compound & symmetry & functional & result \\
\hline
orthorhombic PdCoCa$_{2}$O$_{5}$ & Cmc2$_{1}$ & ML-r2SCAN+U & hole mass 5.3 m_e \\
cubic Y$_{3}$VO$_{8}$H$_{3}$ & P23 & ML-r2SCAN+U & hole mass 21.8 m_e \\
monoclinic Sn$_{7}$CrGd$_{2}$CaO$_{20}$ & Pm & ML-r2SCAN & hole mass 8.0 m_e \\
trigonal Sr$_{2}$H$_{3}$I & P$\bar{3}$m1 & ML-r2SCAN & hole mass 0.38 m_e \\
InGa3Se5 & P3m1 & ML-r2SCAN+rVV10 & hole mass 0.86 m_e \\
LuScO3 & R3 & ML-r2SCAN & hole mass 3.9 m_e \\
triclinic MgTa$_{6}$TiSi$_{7}$Ru$_{10}$ & P1 & ML-r2SCAN & hole mass 1.30 m_e \\
monoclinic PuNp$_{2}$Fr$_{3}$Se$_{6}$ & C2/m & ML-r2SCAN+rVV10 & hole mass 1.58 m_e \\
orthorhombic Au$_2$ThTiO$_7$ & Cmcm, no. 63 & ML-r2SCAN+rVV10, without spin-orbit coupling, averaged at 300 K, over all directions & mean hole mass 2.06 mₑ \\
orthorhombic Li$_{4}$Br$_{3}$F & Pmn2$_{1}$ & ML-r2SCAN & hole mass 2.94 m_e \\
rhombohedral HfMnBi$_{2}$O$_{6}$ & R3 & ML-r2SCAN+U & hole mass 5.2 m_e \\
monoclinic C$_{6}$H$_{4}$IN$_{3}$ & P2$_{1}$/c & ML-r2SCAN+rVV10 & hole mass 4.5 m_e \\
trigonal Sn$_{2}$GeSe$_{3}$ & P3m1 & ML-r2SCAN+rVV10 & hole mass 0.191 m_e \\
Ba2La3Y2As3S5 & Cmcm & ML-r2SCAN, averaged at 300 K, over all directions & mean hole mass 0.68 mₑ \\
Ba4BeAl3SbO12 & Cmmm & ML-r2SCAN & hole mass 2.62 m_e \\
orthorhombic HgH$_{16}$Br$_{6}$N$_{5}$ & Ama2 & ML-r2SCAN+rVV10 & hole mass 3.6 m_e \\
orthorhombic Au$_{2}$Ca$_{10}$Li$_{2}$Se$_{2}$O$_{21}$ & Imm2 & ML-r2SCAN & hole mass 4.8 m_e \\
BaF$_{6}$Nb & R$\bar{3}$m, #166 & ML-r2SCAN & hole mass 35 m_e \\
monoclinic SbCdO$_{2}$Cl & P2$_{1}$/m & ML-r2SCAN+rVV10 & hole mass 1.43 m_e \\
tetragonal CdTa$_{2}$Mg$_{4}$Se$_{10}$ & I$\bar{4}$ & ML-r2SCAN & hole mass 1.96 m_e \\
Y7Mn8TiTe8O48 & P-1 & ML-r2SCAN+rVV10 & hole mass 11.1 m_e \\
AlSeO4·5H2O & P-1 & ML-r2SCAN+U+rVV10 & hole mass 13.3 m_e \\
triclinic Pd$_{2}$Rb$_{3}$CsI$_{6}$Br$_{2}$ & P1 & ML-r2SCAN+rVV10 & hole mass 3.5 m_e \\
monoclinic VMnY$_{2}$Ba$_{3}$O$_{10}$ & Cm & ML-r2SCAN+U & hole mass 5.9 m_e \\